ML-RPBE predicts that the (211) FeRu4Al3 surface (#123) has an adsorption energy of OH calculated with the RPBE functional of -0.44 eV. ML-r2SCAN+rVV10 with HSE06 band edges predicts that InPS4(100) contacted by BaNbO3(110) (remark: this method failed a lab check) has an n-type SBH of 1.13 eV. ML-r2SCAN predicts that Ag8TiS6 (Pna21) has a B0 of 53 GPa. ML-r2SCAN+rVV10 gives Pnma Cr3C2(100) on P3121 Se(10-10) (remark: this method failed a lab check) an interfacial work of separation of 3.52 J/m2. ML-r2SCAN gives ErNi8Ta3 (#160) (remark: 4f levels left out) a predicted E_gap of 0.00 eV. ML-r2SCAN predicts that Li14La6In8Co21Au21 (#107) has a Drude plasma energy ħΩ_p of 2.72 eV. ML-r2SCAN+rVV10 with HSE06 band edges predicts that N on the Se site (N(Se)) in HfSe3 (#11) (remark: further charges may be stable) has a charge-state transition level (0/-1) referenced to the VBM of 0.39 eV. ML-r2SCAN gives a neutral O-site vacancy (V(O)) in K3Rh2O6 (#148) (O-rich) a formation enthalpy of 2.00 eV. ML-r2SCAN+rVV10 gives monolayer GaSe on PtTe an ideal work of separation (unrelaxed) of 0.28 J/m2. ML-r2SCAN gives Nb2Rh3Zn (#123) a B0 of 222 GPa. ML-r2SCAN with HSE06 band edges predicts that As on the Se site (As(Se)) in Zn11Se10 (#115) (in the growth that favours it most) (remark: further charges may be stable) has a formation energy (EF = Eg/2) of 0.29 eV. ML-r2SCAN gives AgSi on amorphous HfO2 with 7 O/nm² between them (remark: a learned potential made the glass; this method failed a lab check) an effective work function of 4.32 eV.